Neural-network predictions for known or invented materials (not simulated directly)

1. In6Ir2Sn (C2/m): ML-r2SCAN ΔH_f -0.17 eV per atom
2. InSb/In₀.₄₃₇₅Al₀.₅₆₂₅As₀.₃₇₅P₀.₆₂₅ heterostructure on a (110) InAs₀.₃₁₂₅Sb₀.₆₈₇₅ substrate: ML-HSE06+SOC (remark: this method failed a lab check) valence band lineup (first layer measured from the second layer) 0.66 eV
3. Zr₄Fe₁₅Si₆SnB₆ (P2₁/m, no. 11), neutral Va_Zr defect, Zr-rich: ML-r2SCAN ΔE_f 3.68 eV
4. CoF3 (C2/c): ML-r²SCAN+U (remark: without LO-TO splitting) highest phonon wavenumber at q = 0 (without LO–TO splitting) 624 cm⁻¹
5. Bi2MgSe4 (Fd-3m), (100) surface: ML-r²SCAN+rVV10 surface formation energy 0.42 J m-2
6. Fm-3m TiN(100) on Pnma NdScO3(101): ML-r²SCAN+rVV10 with HSE06 band edges (remark: this method failed a lab check; 4f levels left out) n-SBH 1.90 eV
7. a-SiO₂/(La,Ti)O_x/a-HfO₂ (La:Ti = 75:25 in the interlayer): ML-r2SCAN (remark: a learned potential made the glass; this method failed a lab check; the HfO2 is largely crystalline) gate threshold voltage shift -0.496 V
8. β-Al0.5Ga1.5O3/β-AlIn0.5Ga0.5O3 on β-In0.25Ga1.75O3(010): an ML model of a dielectric-dependent hybrid+SOC (remark: this method failed a lab check) conduction band lineup (second layer measured from the first layer) -0.32 eV